CdZnP4 (space group P41) was studied in ML-HSE06, where its predicted band-gap energy equals 2.17 eV.

the Ca2SbAt (10-14) surface (space group No. 166) was studied in ML-r2SCAN+rVV10, where its surface energy γ equals 0.43 J m⁻².

Pd8Zn2In (space group No. 12) was studied in ML-r2SCAN, where its predicted band-gap energy equals 0.00 eV.

F_S in La3CuHgS7 (space group No. 173) was studied in ML-r2SCAN with HSE06 band edges (remark: further charges may be stable), where its E(0/-1) - E_VBM equals 1.17 eV.

melt-quenched amorphous Si0.65Ta0.35O1.02N0.77 was studied in ML-r2SCAN (remark: a learned potential made the glass), where its zero-frequency dielectric constant equals 10.4.

NbSi2C2 (space group No. 187) was studied in ML-r2SCAN, where its shear modulus G equals 122 GPa.

Al_Be in Ag2BeSiS4 (space group No. 82) (in the growth regime where the defect forms most readily) was studied in ML-r2SCAN with HSE06 band edges (remark: further charges may be stable), where its E_form (EF at midgap) equals 0.72 eV.

the Si (111)/LaC2 interface, with C segregation was studied in ML-r2SCAN, where its interfacial energy equals 0.33 J m⁻².